Rough figures, taken from calculations and perturbed at random.

Approximate DFT (r2SCAN) predicts the top of the highest hop in which the guest moves for vacancy-assisted diffusion of substitutional fluorine on oxygen sites in rutile GeO2 (singly positive) to be about 3.87 eV.
According to approximate DFT (r2SCAN), the top of the highest hop in which the guest moves for vacancy-assisted diffusion of substitutional germanium on gallium sites in β-Ga2O3 (doubly negative) equals 3.2 eV.
The top of the highest hop in which the guest moves for vacancy-assisted diffusion of substitutional aluminum on zinc sites in zinc blende ZnSe (singly negative), according to approximate DFT (r2SCAN), is about 1.6 eV.
Density functional theory with approximate DFT (r2SCAN) puts the top of the highest hop in which the guest moves for vacancy-assisted diffusion of substitutional phosphorus on nitrogen sites in wurtzite AlN (singly positive) at 3.2 eV.
Here the top of the highest hop in which the guest moves for vacancy-assisted diffusion of substitutional manganese on niobium sites in bcc Nb is given by approximate DFT (r2SCAN) as 1.1 eV.
Note on vacancy-assisted diffusion of substitutional nitrogen on oxygen sites in tetragonal SnO (singly positive): top of the highest hop in which the guest moves with approximate DFT (r2SCAN) is about 1.2 eV.
The top of the highest hop in which the guest moves that approximate DFT (r2SCAN) assigns to Ga migration by the vacancy mechanism in ZnSe (F-43m, zinc-blende, on Zn's site, paired with a vacancy of Zn, charge -1) is 2.04 eV.
Approximate DFT (r2SCAN) | vacancy-assisted diffusion of substitutional fluorine on oxygen sites in monoclinic HfO2 (triply positive) (remark: The guest and the vacancy have formal charges of one sign, so they may repel, and be kept together only by the definition) | top of the highest hop in which the guest moves | about 0.7 eV
